Estimated by a model fitted to DFT

TiAl3(101)/ThN(100)
functional: surrogate r2SCAN+rVV10
W_sep: 2.33 J m⁻²

DyH2(111)/bcc W(100)
functional: surrogate r2SCAN+rVV10
W_sep: 3.02 J m⁻²

orthorhombic SrZrO3(010)/BeTe(110)
functional: surrogate r2SCAN+rVV10
W_sep: 1.08 J m⁻²

Fm-3m CoSi2(110) on F-43m BN(110)
functional: surrogate r2SCAN+rVV10
remark: this method failed a lab check: work of separation
W_sep: 1.39 J m⁻²

TbHg(100)/Ca3SiO(001)
functional: surrogate r2SCAN+rVV10
remark: this method failed a lab check: work of separation
W_sep: 1.56 J m⁻²

Al(001)/C40-structured NbSi2(0001) stack
functional: surrogate r2SCAN+rVV10
remark: this method has passed no lab check, and failed one on pairs that react
W_sep: 2.83 J m⁻²

Nb(110)/Cu2GeSe3(010)
functional: surrogate r2SCAN+rVV10
remark: this method failed a lab check: work of separation
W_sep: 2.96 J m⁻²

Na(110)/Ti(10-10)
functional: surrogate r2SCAN+rVV10
W_sep: 1.21 J m⁻²

CaAgP(0001)/MgAl2Se4(0001)
functional: surrogate r2SCAN+rVV10
W_sep: 0.36 J m⁻²

V3Sb(111)/Be(0001)
functional: surrogate r2SCAN+rVV10
W_sep: 3.58 J m⁻²

CuAu3(111)/rhombohedral Ga2O3(0001)
functional: surrogate r2SCAN+rVV10
remark: this method failed a lab check: work of separation
W_sep: 1.13 J m⁻²

Zr5Al3C(0001)/Li2Se(111)
functional: surrogate r2SCAN+rVV10
remark: this method failed a lab check: work of separation
W_sep: 1.08 J m⁻²

VRh3(110)/Ni3Sn4(001)
functional: surrogate r2SCAN+rVV10
W_sep: 3.54 J m⁻²

KLaO2(0001)/InSiTe3(0001)
functional: surrogate r2SCAN+rVV10
W_sep: 0.46 J m⁻²

P63/mmc Nb2AlC(0001) on P-3m1 BaMg2Sb2(0001)
functional: surrogate r2SCAN+rVV10
remark: this method failed a lab check: work of separation
W_sep: 2.22 J m⁻²

Co2FeSi(110)/RuO2(100)
functional: surrogate r2SCAN+rVV10
W_sep: 3.39 J m⁻²

HfW2(100)/NbGa3(001)
functional: surrogate r2SCAN+rVV10
W_sep: 4.88 J m⁻²

Pt2Te3(0001)/LaPb3(111)
functional: surrogate r2SCAN+rVV10
W_sep: 0.81 J m⁻²

AlGa3N4(010) [wurtzite (11-20)]/CuCl(110)
functional: surrogate r2SCAN+rVV10
W_sep: 0.98 J m⁻²

NiSi2(110)/Cu3Au(100)
functional: surrogate r2SCAN+rVV10
W_sep: 3.15 J m⁻²

Dy(0001)/CaAg(010)
functional: surrogate r2SCAN+rVV10
W_sep: 1.46 J m⁻²

LaPt2(100)/SrRuO3(010)
functional: surrogate r2SCAN+rVV10
W_sep: 4.7 J m⁻²

TiH2(101)/Ta3N5(001)
functional: surrogate r2SCAN+rVV10
remark: this method failed a lab check: work of separation
W_sep: 1.94 J m⁻²

Pnma ZrGe(001) on P-3m1 La2O3(01-11)
functional: surrogate r2SCAN+rVV10
remark: this method failed a lab check: work of separation
W_sep: 1.68 J m⁻²

P6/mmm VB2(10-11) on Pm-3m NbRh3(110)
functional: surrogate r2SCAN+rVV10
W_sep: 4.19 J m⁻²

Na(110)/zabuyelite-structured Li2CO3(001) stack
functional: surrogate r2SCAN+rVV10
remark: this method failed a lab check: a work of adhesion's change between two substrates
W_sep: 0.44 J m⁻²

V5Si3(100)/AuZn(100)
functional: surrogate r2SCAN+rVV10
W_sep: 3.51 J m⁻²

P63/mmc YSF(10-10) on P42/ncm AuBr(001)
functional: surrogate r2SCAN+rVV10
W_sep: 0.15 J m⁻²

Pd(100)/BaSb2O6(11-20)
functional: surrogate r2SCAN+rVV10
remark: this method failed a lab check: work of separation
W_sep: 1.52 J m⁻²

TbTe(100)/LaRh(001)
functional: surrogate r2SCAN+rVV10
W_sep: 1.22 J m⁻²

ZnIn2Se4(100)/tetragonal GeO2(100)
functional: surrogate r2SCAN+rVV10
W_sep: 0.18 J m⁻²

SrPd2(111)/PaIr3(111)
functional: surrogate r2SCAN+rVV10
W_sep: 3.22 J m⁻²